Output of a DFT surrogate for possibly hypothetical materials

amorphous Si56Y26Cu18 oxynitride with 20% N by ML-r2SCAN+rVV10 (remark: a learned potential made the glass) -> formation energy -2.64 eV/atom
amorphous Zn89Al11 oxide by ML-r2SCAN+rVV10 (remark: a learned potential made the glass) -> formation energy -1.75 eV/atom
zirconium titanium strontium oxide glass (Ti/(Zr+Ti+Sr) = 0.32, Sr/(Zr+Ti+Sr) = 0.17) by ML-r2SCAN+rVV10 (remark: a learned potential made the glass) -> formation energy -3.53 eV/atom
amorphous Hf85Ge11Nb4 oxide by ML-r2SCAN+rVV10 (remark: a learned potential made the glass) -> formation energy -3.47 eV/atom